These calculated values have been blurred a little, so none is exact

compound	symmetry	case	method	remark	result
wurtzite GaN	P63mc	Fe_Ga-O_N pair	approximate HSE06	-	ε(+1/0) measured down from the conduction band edge 1.29 eV
monoclinic ZrO2	-	N on O's site next to Sr on Zr's site	approximate HSE06	N_O–Sr_Zr(+5) may not be converged	+5/+3 transition level relative to the CBM (downward) 5.62 eV
monoclinic HfO2	-	first-neighbour pair formed by Ti occupying one Hf site and N on the O sublattice	approximate HSE06	-	CBM-referenced depth of ε(+2/-1) 3.7 eV